Estimated by a model fitted to DFT

Sc₃InN(100) [Pm3̄m]/PdHg(110) [P4/mmm] by ML-estimated r2SCAN+rVV10 → work of separation per unit area 2.66 J/m2
Hf₂Te(001) [C2/m]/CaHBr(001) [P4/nmm] by ML-estimated r2SCAN+rVV10 (remark: this method failed a lab check: work of separation) → work of separation per unit area 0.37 J/m2
MgAu(111) [Pm3̄m]/Ba₂NF(011̄2) [R3̄m] by ML-estimated r2SCAN+rVV10 (remark: this method failed a lab check: work of separation) → work of separation per unit area 0.72 J/m2
P63/mmc Cd(0001) on P3121 BaZnO2(10-10) by ML-estimated r2SCAN+rVV10 (remark: this method failed a lab check: work of separation) → work of separation per unit area 0.79 J/m2
Cs₂SnCl₆(100) [Fm3̄m]/SrTe(100) [Fm3̄m] by ML-estimated r2SCAN+rVV10 → work of separation per unit area 0.19 J/m2
Pt(100) [Fm3̄m]/GeAsSe(001) [Pnna] by ML-estimated r2SCAN+rVV10 (remark: this method failed a lab check: work of separation) → work of separation per unit area 1.85 J/m2
ScSb(100) [Fm3̄m]/FeAl₃Si₂(001) [Pbcn] by ML-estimated r2SCAN+rVV10 → work of separation per unit area 1.81 J/m2
Pnnm NiSb2(101) on Fm-3m Ni(100) by ML-estimated r2SCAN+rVV10 → work of separation per unit area 2.55 J/m2
HoHg(100) [Pm3̄m]/HfS₃(001) [P2₁/m] by ML-estimated r2SCAN+rVV10 (remark: this method failed a lab check: work of separation) → work of separation per unit area 2.72 J/m2
CuAu(101)/PdSi(111) stack by ML-estimated r2SCAN+rVV10 (remark: this method has passed no lab check, and failed one on pairs that react) → interface separation energy 2.23 J/m2
P21/c Ca3WO6(010) on Fd-3m Ge(110) by ML-estimated r2SCAN+rVV10 → work of separation per unit area 1.31 J/m2
HfIr₃(111) [Pm3̄m]/LaPt₂(111) [Fd3̄m] by ML-estimated r2SCAN+rVV10 → work of separation per unit area 4.18 J/m2
Fe₃Al₂Si₄(010) [Cmcm]/Nd₂O₂Te(103) [I4/mmm] by ML-estimated r2SCAN+rVV10 (remark: this method failed a lab check: work of separation) → work of separation per unit area 1.45 J/m2
Sr(001)/KCl(110) stack by ML-estimated r2SCAN+rVV10 (remark: this method failed a lab check: a work of adhesion's change between two substrates) → interface separation energy 0.36 J/m2
TiAl(101) on CoO-ended PtCoO2(01−11) (delafossite structure) by ML-estimated r2SCAN+rVV10 (remark: this method has passed no lab check, and failed one on pairs that react) → interface separation energy 3.73 J/m2
Co(111) [Fm3̄m]/BaSi₂O₅(100) [Pnma] by ML-estimated r2SCAN+rVV10 (remark: this method failed a lab check: work of separation) → work of separation per unit area 0.32 J/m2